a-SnO2-In2O3-WO3 (molar ratio 75.7:8.1:16.2) | ML-r²SCAN+rVV10 (remark: a learned potential made the glass) | Young's modulus: 110 GPa
a-Ta2O5-SiO2-BaO (molar ratio 37.9:34.5:27.6) | ML-r²SCAN+rVV10 (remark: a learned potential made the glass) | Young's modulus: 69 GPa
a-Ni51B49 | ML-DFT-r2SCAN (remark: a learned potential made the glass; the modulus is about 15% above a fully relaxed glass's) | Young's modulus: 171 GPa
a-Al67Si15N12W6 | ML-DFT-r2SCAN (remark: a learned potential made the glass; the modulus is about 15% above a fully relaxed glass's) | Young's modulus: 118 GPa
amorphous Si69P26Al5 oxide | ML-r²SCAN+rVV10 (remark: a learned potential made the glass) | Young's modulus: 62 GPa
a-Sc2O3-HfO2-Y2O3 (molar ratio 30.8:60.1:9.1) | ML-r²SCAN+rVV10 (remark: a learned potential made the glass) | Young's modulus: 139 GPa
amorphous Si11Te47Se42 | ML-r²SCAN+rVV10 (remark: a learned potential made the glass) | Young's modulus: 16 GPa
a-Ti0.71La0.24Ge0.05O1.61N0.18 | ML-r²SCAN+rVV10 (remark: a learned potential made the glass) | Young's modulus: 112 GPa
amorphous Ge29S30Te34Se7 | ML-r²SCAN+rVV10 (remark: a learned potential made the glass) | Young's modulus: 19 GPa
a-Te65Ge24Si11 | ML-r²SCAN+rVV10 (remark: a learned potential made the glass) | Young's modulus: 21 GPa
a-La2O3-SiO2-MgO (molar ratio 40.8:42.3:16.9) | ML-r²SCAN+rVV10 (remark: a learned potential made the glass) | Young's modulus: 82 GPa
Fe57B23Pt20 metallic glass | ML-DFT-r2SCAN (remark: a learned potential made the glass; the modulus is about 15% above a fully relaxed glass's) | Young's modulus: 151 GPa
a-W72N28 (mass density 2.935 g cm⁻³) | ML-r²SCAN+rVV10 (remark: a learned potential made the glass) | Young's modulus: 393 GPa
amorphous Sn59Zn21In20 oxide | ML-r²SCAN+rVV10 (remark: a learned potential made the glass) | Young's modulus: 119 GPa
amorphous Cu66Au21Al6P7 | ML-DFT-r2SCAN (remark: a learned potential made the glass; the modulus is about 15% above a fully relaxed glass's) | Young's modulus: 76 GPa
amorphous Ca29Ga28Nb22Si21 oxide | ML-r²SCAN+rVV10 (remark: a learned potential made the glass) | Young's modulus: 76 GPa